| Formula | Theory | Remark | n-type Schottky barrier height [eV] |
|---|---|---|---|
| Cmcm Hf3AlN(001) on I4mm BaSrTi2O6(100) [perovskite (110)], fit 3 | ML-r²SCAN+rVV10 with HSE06 band edges | this method failed a lab check | 0.01 |